- Sr3AgSbO6 (R-3c), Ag migration by the interstitial mechanism, charge: 2, path: the easiest: ML-HSE06 on a learned potential's paths Em 0.22 eV
- TiP2 (P4/nmm): ML-r²SCAN compression modulus 139 GPa
- AuPt on amorphous HfSiO4: ML-r²SCAN (remark: a learned potential made the glass; this method failed a lab check) effective work function 5.33 eV
- Cu2SnTe3(010) on cubic SrZrO3(100): ML-r2SCAN+rVV10 with HSE06 band edges (remark: this method failed a lab check) barrier height ΦBn 2.56 eV
- Cr24Al5 (I-43m): ML-r²SCAN Drude plasma energy ħΩ_p 1.03 eV
- YZnF5 (C2/c): ML-r2SCAN+U shear elastic modulus 34.5 GPa
- CoF2(101)/Ge(111) heterojunction: ML-r2SCAN+rVV10 with HSE06 band edges valence band offset ΔEv (positive if lower in Ge) -2.77 eV
- (11-2) Mg5Ge2N6 surface (C2/c): ML-r2SCAN+rVV10 E_vac − E_VBM 4.42 eV
- Dy3CeRu3 (R3m), neutral Dy vacancy defect, Dy-rich: ML-r²SCAN formation enthalpy 3.06 eV
- CsKTe (Pm-3m), at 300 K: ML-r²SCAN isotopically pure κph 0.95 W/m·K
- ZrCu3BiO7 (R3): ML-HSE06 predicted bandgap 0.78 eV
- CaZr(AsO4)2·4H2O (P-1): ML-r²SCAN (remark: without LO-TO splitting) maximum zone-center phonon frequency (no LO-TO splitting) 3708 cm-1
- (0001) GeLaTe3 surface (R-3), from the bulk band edges: ML-HSE06 E_vac − E_VBM 6.13 eV
- amorphous Al44Si28Y28 oxide: ML-r2SCAN+rVV10 (remark: a learned potential made the glass) gravimetric density 3.56 g/cm³
- Nb in Ni at 650 K: ML-r²SCAN grain boundary segregation free energy -0.61 eV
- amorphous Co52Fe35P13: ML-r²SCAN (remark: a learned potential made the glass; the modulus is about 15% above a fully relaxed glass's) elastic modulus 157 GPa
- Tl4Ge7S3 (I4/mcm): ML-r2SCAN+rVV10 hole effective mass mp* 0.40 m_0
- In2CaS4 (R-3m): ML-HSE06+D3 predicted bandgap 1.77 eV
- amorphous Si57Ni22W21 oxynitride with 33% N: ML-r²SCAN (remark: a learned potential made the glass) static relative permittivity 8.1
- In0.8125Al0.125Ga0.0625As/In0.375Al0.625As0.75P0.25 heterojunction, strained to GaP0.3125Sb0.6875 (001): ML-HSE06+SOC (remark: this method failed a lab check) conduction band offset ΔEc (positive if lower in In0.8125Al0.125Ga0.0625As) 0.78 eV
- CaO (Fm-3m), Cu on Ca's site: ML-DD-RSH-CAM (remark: further charges may be stable) (0/+1) defect level above the top of the valence band 2.19 eV
- (001) Na2Pt(CN)4 surface (I4/mcm): ML-r²SCAN E_vac − E_VBM 5.89 eV
- (112) Er6Ni2Sn surface (Immm): ML-r²SCAN surface energy 1.20 J/m2
- Nb6SnTe (Pm-3): ML-r2SCAN+rVV10 ΔHf -0.27 eV/atom